ML estimates for known or invented materials.

1. Y2SiO5(10-1) [C2/c] contacted by YPt2(100) [Fd-3m]: ML-r²SCAN+rVV10 with HSE06 band edges (remark: this method failed a lab check) p-type Schottky barrier height 4.54 eV
2. Pm-3m ThTe(110) on Fddd InOF(100): ML-r²SCAN+rVV10 with HSE06 band edges (remark: this method failed a lab check) p-type Schottky barrier height 3.72 eV
3. VFeSb(100) [F-43m] contacted by MgAu(110) [Pm-3m]: ML-r²SCAN+rVV10 with HSE06 band edges (remark: this method failed a lab check) p-type Schottky barrier height 0.79 eV
4. SrMg2As2(10-11) [P-3m1] contacted by TbMg(110) [Pm-3m]: ML-r²SCAN+rVV10 with HSE06 band edges (remark: this method failed a lab check; 4f levels left out) p-type Schottky barrier height 1.53 eV
5. P63/mmc Cd(0001) on Pca21 HfO2(100): ML-r²SCAN+rVV10 with HSE06 band edges (remark: this method failed a lab check) p-type Schottky barrier height 4.81 eV
6. SrBi2Ta2O9(100) [Cmc21] contacted by TiAl(110) [P4/mmm], lattice match 2: ML-r²SCAN+rVV10 with HSE06 band edges (remark: this method failed a lab check) p-type Schottky barrier height 3.03 eV
7. Pm-3m LaMg(100) on P21/c La2SiO5(100): ML-r²SCAN+rVV10 with HSE06 band edges (remark: this method failed a lab check) p-type Schottky barrier height 4.93 eV
8. Ba2ZrO4(110) [I4/mmm] contacted by MoO2(101) [P42/mnm]: ML-r²SCAN+rVV10 with HSE06 band edges (remark: this method failed a lab check) p-type Schottky barrier height 3.33 eV
9. LiC(112) [Immm] contacted by Fe(110) [Im-3m], lattice match 4: ML-r²SCAN+rVV10 with HSE06 band edges (remark: this method failed a lab check) p-type Schottky barrier height 3.92 eV
10. GaO2H(100) [Pnma] contacted by BaAg2(011) [Imma]: ML-r²SCAN+rVV10 with HSE06 band edges (remark: this method failed a lab check) p-type Schottky barrier height 5.23 eV
11. AlGa3N4(010) [Cm] [wurtzite (11-20)] contacted by DyH2(110) [Fm-3m]: ML-r²SCAN+rVV10 with HSE06 band edges (remark: this method failed a lab check; 4f levels left out) p-type Schottky barrier height 2.70 eV
12. SrHfO3(001) [Pnma] contacted by Mo(110) [Im-3m]: ML-r²SCAN+rVV10 with HSE06 band edges (remark: this method failed a lab check) p-type Schottky barrier height 4.37 eV
13. P4/mmm MnIr(110) on C2/c SrAl4O7(110), fit 2: ML-r²SCAN+rVV10 with HSE06 band edges (remark: this method failed a lab check) p-type Schottky barrier height 3.54 eV
14. Pm-3m SrHg(110) on R-3 MgPSe3(0001): ML-r²SCAN+rVV10 with HSE06 band edges (remark: this method failed a lab check) p-type Schottky barrier height 2.24 eV
15. CdP2(010) [Pna21] contacted by Ir(110) [Fm-3m]: ML-r²SCAN+rVV10 with HSE06 band edges (remark: this method failed a lab check) p-type Schottky barrier height 0.98 eV
16. Ca3SnO(100) [Pm-3m] contacted by ZrTe3(001) [P21/m]: ML-r²SCAN+rVV10 with HSE06 band edges (remark: this method failed a lab check) p-type Schottky barrier height -0.40 eV
17. Fm-3m LaH2(110) on I-4 ZnGa2S4(100): ML-r²SCAN+rVV10 with HSE06 band edges (remark: this method failed a lab check) p-type Schottky barrier height 2.74 eV
18. RuAs2(010) [Pnnm] contacted by Ti2O(01-11) [P-3m1]: ML-r²SCAN+rVV10 with HSE06 band edges (remark: this method failed a lab check) p-type Schottky barrier height 0.93 eV
19. ZrO2(100) [Pca21] contacted by Nb3Te4(10-10) [P63/m]: ML-r²SCAN+rVV10 with HSE06 band edges (remark: this method failed a lab check) p-type Schottky barrier height 4.44 eV
20. Er2O2Se(0001) [P-3m1] contacted by CuAl(10-1) [C2/m]: ML-r²SCAN+rVV10 with HSE06 band edges (remark: this method failed a lab check; 4f levels left out) p-type Schottky barrier height 2.00 eV
21. MoTe2(0001) [P63/mmc] contacted by Sb(01-15) [R-3m]: ML-r²SCAN+rVV10 with HSE06 band edges (remark: this method failed a lab check) p-type Schottky barrier height 0.83 eV
22. BaMg2P2(10-11) [P-3m1] contacted by NiSb(0001) [P63/mmc]: ML-r²SCAN+rVV10 with HSE06 band edges (remark: this method failed a lab check) p-type Schottky barrier height 1.40 eV
23. P-3m1 ZrTe2(0001) on Pa-3 RuSe2(100): ML-r²SCAN+rVV10 with HSE06 band edges (remark: this method failed a lab check) p-type Schottky barrier height 0.92 eV
24. Pm-3m SrTl(110) on P63mc CdBr2(0001) [4H polytype]: ML-r²SCAN+rVV10 with HSE06 band edges (remark: this method failed a lab check) p-type Schottky barrier height 3.93 eV